ML estimates for known or invented materials (not simulated directly)

Compound & Space group & Functional & λ at the reflectance dip [nm] \\
\hline
Sc$_{4}$Ge$_{3}$ & I$\bar{4}$3d & ML-r²SCAN & 468 \\